Machine-learning estimates, not calculations

When Mo(110) on diamond-type C(110) is calculated with ML-r2SCAN+rVV10 (remark: this method failed its lab check), the W_sep is 5.64 J/m^2.

When Im-3m Li(111) on P6/mmm LaCu2(0001) is calculated with ML-r2SCAN+rVV10, the W_sep is 1.99 J/m^2.

When the cubic LaPt2(110)/cubic LaH2(110) interface is calculated with ML-r2SCAN+rVV10, the W_sep is 2.25 J/m^2.

When the orthorhombic Nb5B6(010)/cubic TaC(100) interface is calculated with ML-r2SCAN+rVV10, the W_sep is 5.47 J/m^2.